Surrogate-model predictions

With ML-r²SCAN+rVV10, we obtain for P63/mmc ZrNi3(0001) on top of R-3m MgAl2Se4(0001) (remark: this method failed a lab check: work of separation) a work of separation of 0.66 J/m².

Calculations on P-6m2 ZrTe(10-11) on top of P63/mmc V2AlC(0001) with ML-r²SCAN+rVV10 yield a work of separation of 3.44 J/m².

With ML-r²SCAN+rVV10, we obtain for F-43m GaSb(110) on top of Fm-3m Cs2PbCl6(110) a work of separation of 0.74 J/m².

Calculations on Im-3m Na(111) on top of Fm-3m Pt(111) with ML-r²SCAN+rVV10 yield a work of separation of 2.22 J/m².

Calculations on I4/mmm Pt2Si(112) on top of P63mc BeO(10-10) with ML-r²SCAN+rVV10 (remark: this method failed a lab check: work of separation) yield a work of separation of 0.67 J/m².

Calculations on Fd-3m YIr2(110) on top of I222 Ag2BaSnSe4(001) with ML-r²SCAN+rVV10 (remark: this method failed a lab check: work of separation) yield a work of separation of 2.12 J/m².

With ML-r²SCAN+rVV10, we obtain for I41/amd WB(001) on top of Fd-3m Lu2Ti2O7(100) (remark: this method failed a lab check: work of separation) a work of separation of 1.16 J/m².

With ML-r²SCAN+rVV10, we obtain for Pnma ThSe2(101) on Ama2 Sr2GeSe4(100) a work of separation of 0.45 J/m².